{"compound": "cubic yttrium palladium oxide (Y2Pd2O7)", "space_group": "Fd-3m, #227", "system": "calcium substitutional on yttrium (Ca(Y))", "method": "an ML model of the study of a defect (r2SCAN+rVV10, against HSE06's band edges, with one trapped carrier's self-interaction removed)", "remark": "further charges may be stable", "formation energy of the defect with the Fermi level at mid-gap, under growth conditions that favour it [eV]": 0.61}
{"compound": "orthorhombic AgLaSSe2Sr", "space_group": "Cmcm, #63", "system": "zirconium substitutional on lanthanum (Zr(La)), at the chemical potential limit most favorable to the defect", "method": "ML-r2SCAN+rVV10 with HSE06 band edges", "remark": "further charges may be stable", "defect formation enthalpy with the Fermi energy at midgap [eV]": 1.15}
{"compound": "rhombohedral zinc palladium fluoride (ZnPdF6)", "space_group": "R-3, #148", "system": "sulfur substitutional on fluorine (S(F)), at the chemical potential limit most favorable to the defect", "method": "ML-r2SCAN with HSE06 band edges", "remark": "further charges may be stable", "defect formation enthalpy with the Fermi energy at midgap [eV]": 6.01}
{"compound": "rhombohedral LaSbSnTe", "space_group": "R3m, #160", "system": "antisite antimony on the tellurium sublattice (Sb(Te)), at the chemical potential limit most favorable to the defect", "method": "ML-r2SCAN+rVV10 with HSE06 band edges", "remark": "further charges may be stable", "defect formation enthalpy with the Fermi energy at midgap [eV]": 0.00}